# Surrogate-model predictions for possibly hypothetical materials (not first-principles results)

ML-r²SCAN gives AcRhGe3 (space group R-3m) a G of 45.7 GPa.
ML-r²SCAN gives ScAgZn2 (space group Pmmn) a G of 35.3 GPa.
ML-r²SCAN predicts that Ba4PtTi2O10 (space group Cmce) has a G of 48.7 GPa.
ML-r²SCAN gives GdGaSn2 (space group P4/mbm) a G of 33.0 GPa.
ML-r2SCAN+U predicts that Li6CuO4 (space group P42/nmc) has a G of 61 GPa.
ML-r2SCAN+rVV10 gives K3SbSe4 (space group Pnma) a G of 8.4 GPa.
ML-r²SCAN predicts that Al2In10Fe3Rh5 (space group Cm) has a G of 42.3 GPa.
ML-r2SCAN+U+rVV10 gives Li3V5O10 (space group P1) a G of 66 GPa.
ML-r²SCAN gives Ti6In2O (space group C2/m) a G of 57 GPa.
ML-r2SCAN+U+rVV10 predicts that Sr2YMnCoCu3O10 (space group Fmmm) has a G of 73 GPa.
ML-r²SCAN gives NbNi6Te2 (space group I-4m2) a G of 38.5 GPa.
ML-r²SCAN gives Ni5Ti3 (space group P4/mmm) a G of 57 GPa.